Sr8IrPt2Ag [P2/m] was studied in ML-r²SCAN, where its modulus of rigidity equals 13.4 GPa.
Ca2Al9Ag [P4/mmm] was studied in ML-r²SCAN, where its modulus of rigidity equals 37.6 GPa.